Estimates, from a fitted model

# ML-estimated effective mass of electrons [m₀]; ML-estimated average atomic volume [Å³]; ML-estimated linear coefficient of thermal expansion [10⁻⁶/K]; ML-estimated Young's modulus E [GPa]
Rb2Mn3S4 | 4.4, 24.9, 21.0, 37
Ba5CaO6 | 0.62, 19.82, 15.7, 100
Pb0.96Ca0.04Se | 0.054, 28.8, 19.6, 67
BeSb2 (I4122) | 0.34, 24.3, 8.4, 90